Crystal & Space group & Method & Remark & ω$_{max}$(Γ) [cm-1] \\
\hline
CsSmSiS4 & P21/c & ML-r²SCAN+rVV10 & without LO-TO splitting & 572 \\
KNaSnO3 & C2/c & ML-r2SCAN & without LO-TO splitting & 683 \\
rhombohedral Li$_2$TlBiO$_6$ (lithium thallium bismuth oxide) & R$\bar{3}$, no. 148 & ML-r²SCANh & without LO-TO splitting & 668 \\
triclinic Sr$_7$Mg$_5$Ge$_8$O$_{28}$ & P1, no. 1 & ML-r2SCAN & without LO-TO splitting & 849 \\
orthorhombic Ca$_5$Al$_2$MoSe$_3$O$_{17}$ & Immm, no. 71 & ML-r2SCAN & without LO-TO splitting & 868 \\
trigonal La$_3$Rh$_4$Sn$_4$ intermetallic & P3, no. 143 & ML-r2SCAN & without LO-TO splitting & 208 \\
trigonal ordered Sc$_{0.25}$Ga$_{0.75}$N & P3m1, no. 156 & ML-r2SCAN & without LO-TO splitting & 715 \\
orthorhombic La$_5$Pd$_2$O$_{12}$ (lanthanum palladium oxide) & Pmmm, no. 47 & ML-r2SCAN & without LO-TO splitting & 608 \\
cubic Mn$_4$Si$_4$Sb$_7$AsO$_{24}$ & P$\bar{4}$3m, no. 215 & ML-r2SCAN & without LO-TO splitting & 1005 \\
orthorhombic Cs$_2$PtTe$_2$ (cesium platinum telluride) & Cmmm, no. 65 & ML-r2SCAN & without LO-TO splitting & 184 \\
monoclinic LaPbO$_4$ (lanthanum lead oxide) & C2/c, no. 15 & ML-r2SCAN & without LO-TO splitting & 638 \\
BaCoF4 & P1 & ML-r2SCAN & without LO-TO splitting & 480 \\